# Neural-network predictions (not calculations)

ML-r2SCAN+rVV10 gives AgGaTe [C2/m] a predicted electronic band gap of 0.00 eV.

ML-GGA-PBEsol predicts that Sc4AuS2 [Cmcm, orthorhombic] has a predicted electronic band gap of 0.00 eV.